Surrogate-model predictions

compound	symmetry	case	functional	remark	result
diamond-cubic Ge	Fd-3m	Te on Ge's site next to interstitial Cu	surrogate HSE06	shallow levels aren't counted	transition level below conduction band (+3/+1) 0.29 eV
Si	-	nitrogen–lithium defect pair (N(Si)–Li(i))	surrogate HSE06	-	binding energy (positive if they attract) (N_Si(0) + Li_i(+1) → N_Si–Li_i(+1)) 0.31 eV
antiferrodistortive TiSrO3	-	tin–hydrogen defect pair (Sn(Sr)–H(i))	surrogate HSE06	shallow levels aren't counted	transition level above valence band (+3/+1) 2.56 eV
cubic diamond (C)	-	gallium–sulfur defect pair (Ga(C)–S(C))	ML-HSE06	shallow levels aren't counted	transition level above valence band (+1/0) 3.92 eV